The numbers that follow are not calculations or measurements: all are machine-learned estimates of what the specified method would give. Some random noise has been added.

The surrogate r2SCAN+rVV10 result for the relaxed separation energy per unit area of a film of Co(0001) on rock salt-type TiC(110) with H at 14.2 atoms per nm² at the interface (remark: this method has passed no lab check, and failed one on pairs that react) is 2.7 J/m2.
Question: For the Fe interstitial added to the Te4V complex in germanium (remark: all defects neutral), what is the interstitial-to-cluster binding energy in surrogate HSE06? Answer: about 1.82 eV.
According to surrogate r2SCAN, the dopant segregation energy for an interstitial Ti atom at the Nb3Au2/Ge(001) interface (remark: an idealized interface) equals about -1.7 eV.
The surrogate HSE06 prediction for the trap binding energy (last interstitial only, all species neutral, positive if trapped) of a single Cl interstitial bound to a complex of one vacancy and four As on adjoining lattice sites in silicon is about 1.32 eV.
The neutral-pair binding energy obtained with surrogate HSE06 for Mn at a site normally held by Zr with a vacant Zr site as its nearest neighbour in monoclinic ZrO2 is about 1.4 eV.
Turning to the VCoSi/SiGe(110) heterointerface hosting B at an interstitial site (remark: an idealized interface), the surrogate r2SCAN segregation energy (dopant energy at the best interface site minus that inside the semiconductor) amounts to about -3.9 eV.
For a system consisting of the 1NN complex of an interstitial Al atom with one Ag atom in an interstitial position in zinc-blende GaP, the surrogate HSE06 neutral complex binding energy is 0.68 eV.
Q: What is the surrogate HSE06 total cluster binding energy for the dopant-decorated vacancy Zn3GeV in silicon (remark: all defects neutral)? A: about 6.29 eV.
Surrogate r2SCAN predicts the segregation energy per dopant atom for B on a host lattice site at the interface of Si(001) with an overlayer of NbNi3 (remark: an idealized interface) to be -0.5 eV.
Entry for silicon containing interstitial Mo attached to a vacancy decorated with three Sn on adjacent substitutional sites: surrogate HSE06 sequential binding energy (energy with which the preformed neutral cluster holds one further neutral interstitial) = 2.1 eV.
Next is the 1NN complex of an interstitial Hf atom with Ni at a site normally held by Ge in SiGe, where surrogate HSE06 puts the neutral-pair binding energy at about 2.1 eV.
